Cu$_2$O (111)/Sr (001) interface by ML-r2SCAN+rVV10 (remark: this method failed a lab check) => work of separation 2.16 J/m²
Tl(0001) on Y-ended YB2(11−21) (aluminium diboride structure) by ML-r2SCAN+rVV10 (remark: this method failed a lab check) => work of separation 1.36 J/m²
Na(110) on Ta-ended Ta2N(10−11) (ε-Fe2N structure) by ML-r2SCAN+rVV10 (remark: this method failed a lab check) => work of separation 1.56 J/m²
TaN-terminated Ta$_2$N (−12−11)/Pd (111) interface by ML-r2SCAN+rVV10 (remark: this method failed a lab check) => work of separation 4.59 J/m²
Pd(001) on Ni2B(101) (CuAl2 structure) by ML-r2SCAN+rVV10 (remark: this method failed a lab check) => work of separation 4.10 J/m²
ZrC (001)/W (110) interface by ML-r2SCAN+rVV10 (remark: this method failed a lab check) => work of separation 3.59 J/m²
Sc$_2$O$_3$ (110)/Na (110) interface by ML-r2SCAN+rVV10 (remark: this method failed a lab check) => work of separation 0.63 J/m²
NiSi$_2$ (110)/AgMg (110) interface by ML-r2SCAN+rVV10 (remark: this method failed a lab check) => work of separation 2.06 J/m²
Be(0001) on W2C(111) (ζ-Fe2N structure) by ML-r2SCAN+rVV10 (remark: this method failed a lab check) => work of separation 3.19 J/m²
tetragonal zirconia-type ZrO$_2$ (101)/Al (111) interface by ML-r2SCAN+rVV10 (remark: this method failed a lab check) => work of separation 1.11 J/m²
Pt(111) on HfSi2(101) (C49 structure) by ML-r2SCAN+rVV10 (remark: this method failed a lab check) => work of separation 4.49 J/m²
Ta$_2$Si (112)/CuPd (110) interface by ML-r2SCAN+rVV10 (remark: this method failed a lab check) => work of separation 4.12 J/m²
Si-terminated Mo$_5$Si$_3$ (110)/Ba (110) interface by ML-r2SCAN+rVV10 (remark: this method failed a lab check) => work of separation 1.91 J/m²
BP (110)/Cu$_3$Au (111) interface by ML-r2SCAN+rVV10 (remark: this method failed a lab check) => work of separation 2.14 J/m²
LaGaO$_3$ (010)/RuAl (110) interface by ML-r2SCAN+rVV10 (remark: this method failed a lab check) => work of separation 2.41 J/m²
BP (110)/Pd (111) interface by ML-r2SCAN+rVV10 (remark: this method failed a lab check) => work of separation 3.14 J/m²